Predictions of a model fitted to DFT for known or invented materials (not first-principles results):

1. amorphous Al2Mg2O5 on InAlAs2: ML-r²SCAN with hybrid band edges (remark: a learned potential made the glass; this method failed a lab check) conduction band offset (insulator relative to the semiconductor) 1.6 eV
2. Pt8Ga2Si (space group C2/m, monoclinic), (1 3 1) surface plane: ML-BEEF-vdW, on RPBE's structures energy of adsorption E_ad of hydrogen at the BEEF-vdW level -0.4 eV
3. CuInTeS (space group Cc, monoclinic), (0 1 0) surface plane: ML-DFT-r2SCAN ionization potential (IP) 5.0 eV
4. amorphous Bi25Si5Te70: ML-DFT-r2SCAN (remark: a learned potential made the glass) static k value 33
5. RbSeF6 (space group R-3): ML-r²SCAN and HSE06 low-frequency dielectric constant 6.1
6. Ta3Cu on amorphous HfO2: ML-DFT-r2SCAN (remark: a learned potential made the glass) rigid work of separation 2.9 J/m2
7. C6H5N5 (space group P-1), (011) surface: ML-DFT-r2SCAN surface energy per unit area 0.1 J/m2
8. In0.1875Al0.0625Ga0.75As/InAlP (62.5% In) (substrate: GaAs(001)): ML-HSE06 + SOC (remark: this method failed a lab check) conduction-band edge of the second layer above that of the first layer 0.4 eV
9. amorphous Hf0.45Nb0.28Zr0.27O2.14: ML-r²SCAN+rVV10 (remark: a learned potential made the glass) formation energy per atom -3.4 eV per atom
10. CaYCu2Ge2 (space group I4/mmm, tetragonal): ML-DFT-r2SCAN Drude plasma frequency 3.7 eV
11. Sr2PdH4 (space group Pnma), (101) surface: ML-r²SCAN+rVV10 ionization potential (IP) 3.1 eV
12. orthorhombic CaCl2(110)/cubic BaSnO3(110) interface, lattice match 4: ML-r²SCAN+rVV10 (remark: this method failed a lab check) work of separation 1.2 J/m2
13. Sr2SnPt2 (space group Cmmm): ML-DFT-r2SCAN estimated VBM–CBM gap 0.0 eV
14. a-Sc0.8Ti0.2O1.37N0.15/GaN interface: ML-r²SCAN with hybrid band edges (remark: a learned potential made the glass; this method failed a lab check) conduction band offset (insulator relative to the semiconductor) 1.2 eV
15. ZnFeCrO4 (space group P41, tetragonal): ML-r²SCAN+U estimated VBM–CBM gap 1.9 eV
16. C6H10O6 (space group C2, monoclinic): ML-r²SCAN+rVV10 modulus of rigidity 9 GPa
17. BiCO2 (space group C2/c, monoclinic): ML-DFT-HSE06 estimated VBM–CBM gap 0.8 eV
18. amorphous Bi0.49Zr0.32Nb0.19O1.85: ML-r²SCAN+rVV10 (remark: a learned potential made the glass) formation energy per atom -2.5 eV per atom
19. Ta2Si2Ba (space group P21/c, monoclinic): ML-DFT-r2SCAN Drude plasma frequency 1.9 eV
20. In0.4375Al0.5625As0.375Sb0.625/InAlSb (6.25% In) (substrate: InAs(001)): ML-HSE06 + SOC (remark: this method failed a lab check) conduction-band edge of the second layer above that of the first layer 0.3 eV
21. BaAs2O6 (space group Pnma, orthorhombic): ML-DFT-r2SCAN mean κ_lat at 300 K with no phonon–isotope scattering (r2SCAN phonon BTE) 5 W/(m K)
22. Mn5V(SeO4)6 (space group C2/c, monoclinic): ML-r²SCAN+U electron effective mass 6 m_0
23. Mo3Si/AlGaN2(000-1) interface: ML-DFT-r2SCAN interfacial energy γ 1.7 J/m2
24. Ni5(SO4)(OH)8 (space group P-1): ML-DFT-HSE06 estimated VBM–CBM gap 4.9 eV
25. a-Er0.5Ti0.5O1.07N0.46/GaN interface: ML-r²SCAN with hybrid band edges (remark: a learned potential made the glass; this method failed a lab check; 4f levels left out) conduction band offset (insulator relative to the semiconductor) 0.6 eV
26. Cu11In9 (space group P2/m, monoclinic): ML-DFT-r2SCAN ΔE_f 0.0 eV per atom
27. Li2ZnCO4 (space group P2/m, monoclinic): ML-DFT-r2SCAN electron effective mass 0.6 m_0
28. CuCrSnSe4 (space group Imma): ML-DFT-r2SCAN ΔE_f -0.6 eV per atom
29. Fm-3m PbSe(100) on I-4 Cu2ZnSnSe4(100): ML-r²SCAN+rVV10 (remark: this method failed a lab check) work of separation 0.4 J/m2
30. CrNiAl2 (space group P4/mmm, tetragonal): ML-DFT-r2SCAN estimated VBM–CBM gap 0.0 eV
31. SrBeHf2N4 (space group P-3c1, trigonal), O substituting for N (O_N): ML-DFT-HSE06 (remark: further charges may be stable) (+1/0) level relative to the valence band maximum 1.8 eV
32. bilayer WCo2Se4: ML-r²SCAN+rVV10 (remark: this method failed a lab check) work of separation 0.34 J/m2